Estimated by a model fitted to DFT

C2/m Nb2Se(100)/P213 OsSi(110) junction by ML-estimated r2SCAN+rVV10 (remark: this method failed a lab check: work of separation) → work of interfacial separation 2.49 J m⁻²
P63/mmc PtSb(10-10)/Pnnm OsAs2(010) junction by ML-estimated r2SCAN+rVV10 (remark: this method failed a lab check: work of separation) → work of interfacial separation 1.86 J m⁻²
Fd-3m SrPd2(100)/Pa-3 RuS2(100) junction by ML-estimated r2SCAN+rVV10 (remark: this method failed a lab check: work of separation) → work of interfacial separation 1.89 J m⁻²
R-3m Bi(01-12) on P213 FeSi(110) by ML-estimated r2SCAN+rVV10 (remark: this method failed a lab check: work of separation) → work of interfacial separation 1.54 J m⁻²
Pm-3m ThRh3(111)/Pm-3m ScAl3(111) junction by ML-estimated r2SCAN+rVV10 → work of interfacial separation 4.01 J m⁻²
Pnma NiSi(011)/Cmmm Ta5B6(010) junction by ML-estimated r2SCAN+rVV10 → work of interfacial separation 3.81 J m⁻²
P4/mbm Mo3B2(201)/C2/m CuAl(11-2) junction by ML-estimated r2SCAN+rVV10 → work of interfacial separation 4.02 J m⁻²
Fm-3m Cu(111) on I-42m Cu2CdSnTe4(001) by ML-estimated r2SCAN+rVV10 (remark: this method failed a lab check: work of separation) → work of interfacial separation 1.35 J m⁻²
P63/mmc Sr(10-10)/P6/mmm HfB2(11-20) junction by ML-estimated r2SCAN+rVV10 → work of interfacial separation 2.23 J m⁻²
Pbcn Rh2O3(100) on R-3 ZnSnF6(01-12) by ML-estimated r2SCAN+rVV10 → work of interfacial separation 0.94 J m⁻²
I4/mmm HfH2(101)/Fm-3m PaAs(100) junction by ML-estimated r2SCAN+rVV10 → work of interfacial separation 1.81 J m⁻²
P63/mmc Ta2GaC(0001)/Pnnm NiSb2(101) junction by ML-estimated r2SCAN+rVV10 → work of interfacial separation 3.08 J m⁻²